Surrogate-model predictions

According to surrogate HSE06, the Cd-on-Al substitution and one Nb atom in place of a host Al atom on neighbouring sites in α-Al2O3 has a binding energy (Fermi level at the valence band's top) of -0.25 eV.
According to estimated HSE06, B on Hf's site next to Re on Hf's site in monoclinic HfO2 has a neutral complex dissociation energy of 3.31 eV.
At the ML-estimated HSE06 level, Si on C's site next to a vacancy of Si in 4H-SiC (P63mc) shows a binding energy of the neutral pair of 2.62 eV.
According to estimated HSE06, an interstitial Fe atom with the N-on-Si substitution as its nearest neighbour in diamond cubic Si has a neutral complex dissociation energy of 1.31 eV.